Estimates, from a fitted model

For each compound: ML-estimated direct bandgap [eV]; ML-estimated heat conductivity [W/m·K]; ML-estimated bulk modulus B [GPa]
Mn2.63Al0.1692Ga0.0108O4 | 1.69 3.49 171
Ga6C3As2 | 1.61 7.3 105
hexagonal BTe2 (space group No. 194) | 1.45 6.0 21.9
RuBr2O | 0.97 3.14 28.8
WSe1.92S0.08 | 1.59 24.9 52
Na1.16In1.18Sb0.66O3.92S0.08 | 4.10 2.84 103
cubic Dy2CdO4 (space group No. 227) | 4.24 4.34 137
Cs10TiPd9S16 | 2.02 0.89 22.9
Ta1.5P0.5ZnO6 | 4.91 2.26 157
GeS0.25Se0.75 | 1.30 1.40 37.3
Ni(GeP)3 | 0.98 4.95 93
MnTe6RuPb4O20 | 2.20 1.18 44.4
CaZn3Ti4O12 | 3.84 2.44 198
GeSe3 | 1.90 1.73 15.6
Rb2P3AuSe9 | 1.81 0.67 16.5
InMo4Se8 | 0.51 2.98 76
Yb6Tl6B4Se9O9 | 1.28 1.48 49.1
Li2BiI5 | 2.17 0.405 14.7
CeGaO3 | 3.02 4.44 175
In0.1Sn0.9S | 1.29 0.74 33.4
KGaS2 | 3.96 2.77 31.5
LaWS3 | 0.87 2.24 98
Se0.8Sb0.2 | 1.43 0.97 19.3
GeS0.6Se0.4 | 1.41 1.42 38.8